Estimates for ideal, clean interfaces

ilmenite-type CaSnO3 (0001) on a SrCu2O2 (100) substrate by ML-r2SCAN+rVV10 -> work of separation 1.27 J/m²
Co2B (110) on an Ag2BaSnSe4 (010) substrate by ML-r2SCAN+rVV10 (remark: this method failed a lab check: work of separation) -> work of separation 2.24 J/m²
Pnma Ba3GeO(010) on Fm-3m RbCl(100) by ML-r2SCAN+rVV10 -> work of separation 0.38 J/m²
PtAl (110) on an In (001) substrate by ML-r2SCAN+rVV10 -> work of separation 2.23 J/m²
ferroelectric orthorhombic HfO2 (110) on a Ba2ZrS4 (001) substrate by ML-r2SCAN+rVV10 -> work of separation 1.45 J/m²
Ti8C5 (0001) on a GdSb (100) substrate by ML-r2SCAN+rVV10 -> work of separation 2.82 J/m²
Fd-3m LiGa(110) on P63/mmc Co(0001) by ML-r2SCAN+rVV10 -> work of separation 2.89 J/m²
Nb2B3 (010) on a Li3Sb (110) substrate by ML-r2SCAN+rVV10 (remark: this method failed a lab check: work of separation) -> work of separation 1.76 J/m²
Er (0001) on a BeSe (110) substrate by ML-r2SCAN+rVV10 (remark: this method failed a lab check: work of separation) -> work of separation 1.58 J/m²
Ga (001) on a RuTe2 (111) substrate by ML-r2SCAN+rVV10 (remark: this method failed a lab check: work of separation) -> work of separation 1.77 J/m²
LaCrO3 (100) on an AlAs (110) substrate by ML-r2SCAN+rVV10 -> work of separation 2.1 J/m²
IrO2 (110) on a Nb3Al2C (100) substrate by ML-r2SCAN+rVV10 -> work of separation 4.38 J/m²
V5Si3 (100) on an AgLaOS (001) substrate by ML-r2SCAN+rVV10 (remark: this method failed a lab check: work of separation) -> work of separation 2.88 J/m²
Mn2Au (001) on a Na (100) substrate by ML-r2SCAN+rVV10 -> work of separation 1.31 J/m²
Co2MnGa (110) on a CoGe2 (111) substrate by ML-r2SCAN+rVV10 -> work of separation 3.07 J/m²
IrO2 (110) on a FeAl3Si2 (001) substrate by ML-r2SCAN+rVV10 -> work of separation 4.09 J/m²
P21/m HfSe3(001) on R-3m AgScO2(01-12) by ML-r2SCAN+rVV10 -> work of separation 0.4 J/m²
NiB (111) on a HfRu (111) substrate by ML-r2SCAN+rVV10 -> work of separation 4.3 J/m²
CsBr (110) on a CuGaO2 (01-12) substrate by ML-r2SCAN+rVV10 -> work of separation 0.57 J/m²
NiAl (111) on a CaZn2As2 (0001) substrate by ML-r2SCAN+rVV10 (remark: this method failed a lab check: work of separation) -> work of separation 2.64 J/m²
Ta4AlC3 (0001) on a MgGeP2 (110) substrate by ML-r2SCAN+rVV10 (remark: this method failed a lab check: work of separation) -> work of separation 3.18 J/m²
Cr2AlC (10-10) on a Fe3Al (110) substrate by ML-r2SCAN+rVV10 -> work of separation 3.6 J/m²
Tl (0001) bonded to Ta-terminated TaN (10−11) (tungsten carbide type) by ML-r2SCAN+rVV10 (remark: this method has passed no lab check, and failed one on pairs that react) -> work of separation 2.11 J/m²
Nb5Te4 (100) on a Sc4C3 (110) substrate by ML-r2SCAN+rVV10 (remark: this method failed a lab check: work of separation) -> work of separation 1.3 J/m²